Estimated by a model fitted to DFT

ScSe(100) deposited on B<sub>6</sub>O(0001) / ML-r2SCAN+rVV10 (remark: this method failed a lab check: work of separation) / work of separation 2.21 J/m²
Ru<sub>5</sub>Si<sub>3</sub>(010) deposited on Ca<sub>2</sub>Ge(001) / ML-r2SCAN+rVV10 (remark: this method failed a lab check: work of separation) / work of separation 2.43 J/m²
AuSn(10-10) deposited on tetragonal YSi<sub>2</sub>(001) / ML-r2SCAN+rVV10 / work of separation 1.31 J/m²
ErMg(110) deposited on YPt<sub>2</sub>(110) / ML-r2SCAN+rVV10 / work of separation 3.42 J/m²
Cu<sub>3</sub>Au(111)–β-YF3-type YF<sub>3</sub>(010) interface / ML-r2SCAN+rVV10 (remark: this method failed a lab check: a work of adhesion's change between two substrates) / work of separation 0.38 J/m²
FeRh(110) deposited on CrO<sub>2</sub>(110) / ML-r2SCAN+rVV10 / work of separation 2.44 J/m²
CoAl(110)–SiO<sub>2</sub>(0001) (quartz type) interface / ML-r2SCAN+rVV10 (remark: this method failed a lab check: a work of adhesion's change between two substrates) / work of separation 0.24 J/m²
V<sub>3</sub>B<sub>4</sub>(110) deposited on Cr(110) / ML-r2SCAN+rVV10 / work of separation 4.37 J/m²
NbIr(100) deposited on PtO<sub>2</sub>(100) / ML-r2SCAN+rVV10 (remark: this method failed a lab check: work of separation) / work of separation 5.18 J/m²
NdZn(111) deposited on HfTe<sub>2</sub>(0001) / ML-r2SCAN+rVV10 / work of separation 1.48 J/m²
Rb<sub>2</sub>TeCl<sub>6</sub>(110) deposited on Y<sub>2</sub>Ti<sub>2</sub>O<sub>7</sub>(110) / ML-r2SCAN+rVV10 / work of separation 0.53 J/m²
Ta<sub>2</sub>C(01-11) deposited on AlInP<sub>2</sub>(100) [zincblende (110)] / ML-r2SCAN+rVV10 (remark: this method failed a lab check: work of separation) / work of separation 2.36 J/m²